interface of InxGa1−xAs (x = 0.4375) with Ge, (001) orientation, at the in-plane lattice constant of Si0.25Ge0.75; ML-HSE06 + spin-orbit coupling (remark: this method failed a lab check); ΔEv (In0.4375Ga0.5625As relative to Ge): -0.37 eV
monoclinic Sm2Mo2C3 [P2_1/c, #14], (100) surface; ML-r2SCAN meta-GGA; surface energy per unit area: 1.90 J m⁻²
fluorine in platinum at 400 K; ML-r2SCAN meta-GGA; grain-boundary segregation free energy ΔG_seg: -0.70 eV
triclinic C12H20N2O5 [P-1, #2], Vac(O); ML-HSE06 hybrid DFT (remark: further charges may be stable); ε(0/-) − Ev: 5.02 eV
Na2Se2S7 [Pnma]; ML-HSE06 hybrid DFT; predicted band-gap energy: 2.66 eV
Ta(110) in contact with zircon-type ScPO4(100); ML-r2SCAN+rVV10 with HSE06 band edges; Schottky barrier to the conduction band: 1.90 eV
glassy Ti53C28N11H8 (mass density 2.337 g cm⁻³); ML-r2SCAN+rVV10 (remark: a learned potential made the glass); modulus of elasticity in tension: 212 GPa
trigonal CaCu2S2 [P-3m1, #164], Li(Ca); ML-HSE06 hybrid DFT (remark: further charges may be stable); ε(0/-) − Ev: 0.02 eV